Estimated by a model fitted to DFT

Q: What does ML-r²SCAN+rVV10 give for P63/mmc Ti(10-10) on P42/mnm IrO2(101)?
A: The work of separation is 7.1 J/m².

Q: What does ML-r²SCAN+rVV10 give for R-3 La4Ti3O12(10-14) with a Fm-3m scandium monoselenide (100) overlayer (remark: this method failed a lab check: work of separation)?
A: The work of separation is 1.21 J/m².

Task: estimate the ML-r²SCAN+rVV10 result for P-62m Pd2Ge(11-21) with a Pnma nickel monosilicide (111) overlayer.
Answer: work of separation 3.04 J/m²

Q: What does ML-r²SCAN+rVV10 give for F-43m boron nitride (110) with a Cmc21 potassium trisulfide (010) overlayer?
A: The work of separation is 0.52 J/m².

Task: estimate the ML-r²SCAN+rVV10 result for I4/mmm HfH2(112) on Fm-3m PrN(100) (remark: this method failed a lab check: work of separation).
Answer: work of separation 1.56 J/m²

Task: estimate the ML-r²SCAN+rVV10 result for F-43m AlP(100) on Pm-3m PbTiO3(110).
Answer: work of separation 1.36 J/m²

Task: estimate the ML-r²SCAN+rVV10 result for P-421m barium tritelluride (001) with a Fd-3m LaRh2(110) overlayer (remark: this method failed a lab check: work of separation).
Answer: work of separation 2.03 J/m²

Task: estimate the ML-r²SCAN+rVV10 result for I4/mmm Gd2BiO2(001) with a Pm-3m ZrRu(100) overlayer.
Answer: work of separation 3.23 J/m²

Q: What does ML-r²SCAN+rVV10 give for P63mc zinc sulfide (10-10) [4H polytype] with a C2/m aluminum niobate (001) overlayer?
A: The work of separation is 0.6 J/m².

Q: What does ML-r²SCAN+rVV10 give for P-3m1 titanium diselenide (0001) with a C2/m CuAl(10-1) overlayer?
A: The work of separation is 0.93 J/m².

Task: estimate the ML-r²SCAN+rVV10 result for Pm-3m scandium trialuminide (111) with a P63/mmc technetium(0001) overlayer.
Answer: work of separation 3.97 J/m²

Task: estimate the ML-r²SCAN+rVV10 result for I4/mcm Cr5B3(101) with a P63/mmc carbon(0001) overlayer.
Answer: work of separation 0.69 J/m²